Output of a DFT surrogate for known or invented materials (not simulated directly).

CuGa₃As₂Te₂ (P4̄m2, tetragonal), substitutional chromium impurity at the gallium site (CrGa) by ML-r2SCAN+rVV10 with HSE06 band edges (remark: further charges may be stable) → (0/−) CTL above the VBM 0.46 eV
zircon-type HfSiO₄, substitutional zirconium impurity at the hafnium site (ZrHf) by ML-HSE06 (remark: further charges may be stable) → (0/−) CTL above the VBM 6.43 eV